Surrogate-model predictions

P6/mmm ScB2(11-20) on C2/c Nb2O5(100) by ML-estimated r2SCAN+rVV10 (remark: this method failed a lab check: work of separation) → work of separation 2.39 J/m²
Ni(100) (Fm-3m)/CrB₄(001) (Pnnm) by ML-estimated r2SCAN+rVV10 → work of separation 4.84 J/m²
Pd(111)/Nb₂C(01−12) (anti-CdI2 structure) by ML-estimated r2SCAN+rVV10 (remark: this method has passed no lab check, and failed one on pairs that react) → work of separation 4.09 J/m²
NiAl(110) (Pm-3m)/Sc₄C₃(110) (I-43d) by ML-estimated r2SCAN+rVV10 (remark: this method failed a lab check: work of separation) → work of separation 1.79 J/m²
Nb(110) (Im-3m)/Ti₅Si₄(101) (P4₁2₁2) by ML-estimated r2SCAN+rVV10 → work of separation 4.15 J/m²
TaB₂(0001) (P6/mmm)/BaCO₃(100) (Pnma) by ML-estimated r2SCAN+rVV10 (remark: this method failed a lab check: work of separation) → work of separation 1.26 J/m²
Zn(0001)/ZrC(110) (rock salt structure) by ML-estimated r2SCAN+rVV10 (remark: this method has passed no lab check, and failed one on pairs that react) → work of separation 2.94 J/m²
Zr₅Si₃(0001) (P6₃/mcm)/CdAs₂(100) (I4₁22) by ML-estimated r2SCAN+rVV10 (remark: this method failed a lab check: work of separation) → work of separation 2.57 J/m²
TiRe(100) (Pm-3m)/Pb(100) (Fm-3m) by ML-estimated r2SCAN+rVV10 → work of separation 2.69 J/m²
ZrTe(11-20) (P-6m2)/Co₂MnSi(110) (Fm-3m) by ML-estimated r2SCAN+rVV10 → work of separation 2.31 J/m²
Ti₂AlN(0001) (P6₃/mmc)/HfIr₃(100) (Pm-3m) by ML-estimated r2SCAN+rVV10 → work of separation 6.57 J/m²
ScPt(110) (Pm-3m)/CdAs₂O₆(10-12) (P-31m) by ML-estimated r2SCAN+rVV10 (remark: this method failed a lab check: work of separation) → work of separation 3.04 J/m²
YH₂(111) (Fm-3m)/KHgF₃(100) (Pm-3m) by ML-estimated r2SCAN+rVV10 (remark: this method failed a lab check: work of separation) → work of separation 4.81 J/m²
Ti₂GaN(0001) (P6₃/mmc)/ScPt₃(100) (Pm-3m) by ML-estimated r2SCAN+rVV10 → work of separation 5.69 J/m²
Ti₂GaN(0001) (P6₃/mmc)/GaS(0001) (P6₃/mmc) by ML-estimated r2SCAN+rVV10 (remark: this method failed a lab check: work of separation) → work of separation 1.99 J/m²
TbHg(110) (Pm-3m)/Pd₃S(111) (Cmcm) by ML-estimated r2SCAN+rVV10 → work of separation 3.14 J/m²
Pa(110) (I4/mmm)/TaBO₄(100) (I4₁/amd) by ML-estimated r2SCAN+rVV10 (remark: this method failed a lab check: work of separation) → work of separation 2.66 J/m²
Fe(110) (Im-3m)/TiAlN₂(001) (P4/mmm) [rock salt (100)] by ML-estimated r2SCAN+rVV10 → work of separation 2.99 J/m²
TaRu(101) (P4/mmm)/SrTe(100) (Fm-3m) by ML-estimated r2SCAN+rVV10 (remark: this method failed a lab check: work of separation) → work of separation 1.38 J/m²
Y₆WO₁₂(10-11) (R-3)/SrS(100) (Fm-3m) by ML-estimated r2SCAN+rVV10 → work of separation 0.78 J/m²
V₃Sn(111) (Pm-3n)/AuSn(0001) (P6₃/mmc) by ML-estimated r2SCAN+rVV10 → work of separation 3.09 J/m²
TiW(100) (Fd-3m) [bcc (100)]/CaSO₄(010) (Cmcm) by ML-estimated r2SCAN+rVV10 (remark: this method failed a lab check: work of separation) → work of separation 0.82 J/m²
Pnma Ir2Si(001) on P6/mmm YSi2(11-20) by ML-estimated r2SCAN+rVV10 → work of separation 3.42 J/m²
BeAl₂O₄(100) (Pnma)/Bi₂O₂Se(112) (I4/mmm) by ML-estimated r2SCAN+rVV10 → work of separation 1.68 J/m²
Mo₅Si₃(100) (I4/mcm)/MgAu(110) (Pm-3m) by ML-estimated r2SCAN+rVV10 → work of separation 2.69 J/m²
F-43m GaN(111)A on R-3m KLaO2(0001) by ML-estimated r2SCAN+rVV10 → work of separation 0.73 J/m²
R-3c Zr3O(0001) on Pnma Cr3C2(001) by ML-estimated r2SCAN+rVV10 → work of separation 4.9 J/m²
Pt(110) (Fm-3m)/Ca₃Ti₂O₇(100) (Cmc2₁) by ML-estimated r2SCAN+rVV10 (remark: this method failed a lab check: work of separation) → work of separation 1.56 J/m²
PrHg(100) (Pm-3m)/La(0001) (P6₃/mmc) by ML-estimated r2SCAN+rVV10 → work of separation 1.91 J/m²
K₂S(111) (Fm-3m)/MnPS₃(001) (C2/m) by ML-estimated r2SCAN+rVV10 → work of separation 0.23 J/m²
Na(110) (Im-3m)/HfO₂(100) (Pca2₁) by ML-estimated r2SCAN+rVV10 (remark: this method failed a lab check: work of separation) → work of separation 0.86 J/m²
Nb₃Ge(100) (Pm-3n)/PbTe(100) (Fm-3m) by ML-estimated r2SCAN+rVV10 (remark: this method failed a lab check: work of separation) → work of separation 1.84 J/m²